Surrogate-model predictions

Pnma PtSi(100) on Fm-3m Pd(111) / estimated r²SCAN+rVV10 / work of separation per unit area 3.9 J/m²
magnesium carbonate (101̄4) on magnesium fluoride (110) / estimated r²SCAN+rVV10 / work of separation per unit area 0.5 J/m²
Ba(110) on YAlO3(100) (orthorhombic perovskite structure) / estimated r²SCAN+rVV10 (remark: this method failed a lab check: a work of adhesion's change between two substrates) / interface separation energy 0.9 J/m²
ScNi₂ (100) on SrTl (111) / estimated r²SCAN+rVV10 / work of separation per unit area 2 J/m²
I-42d CdSnAs2(100) on Fd-3m ZnGa2O4(100) / estimated r²SCAN+rVV10 / work of separation per unit area 1.4 J/m²
antimony (0001)/tin dioxide (100) (rutile structure) stack / estimated r²SCAN+rVV10 (remark: this method failed a lab check: a work of adhesion's change between two substrates) / interface separation energy 0.5 J/m²
titanium disilicide (111) (Fddd) on indium monosulfide (100) / estimated r²SCAN+rVV10 (remark: this method failed a lab check: work of separation) / work of separation per unit area 0.6 J/m²
tantalum (100) on ε-GaSe (0001) / estimated r²SCAN+rVV10 (remark: this method failed a lab check: work of separation) / work of separation per unit area 2.3 J/m²
germanium monosulfide (100) on zinc monoarsenide (001) / estimated r²SCAN+rVV10 / work of separation per unit area 0.4 J/m²
Fm-3m Al(110) on P-3m1 SrZn2P2(0001) / estimated r²SCAN+rVV10 (remark: this method failed a lab check: work of separation) / work of separation per unit area 1 J/m²
Cmcm TaB(010) on C2/m ZnV2O6(201) / estimated r²SCAN+rVV10 (remark: this method failed a lab check: work of separation) / work of separation per unit area 3.6 J/m²
I4/mcm BaTe2(112) on F-43m CuBr(110) / estimated r²SCAN+rVV10 / work of separation per unit area 0.6 J/m²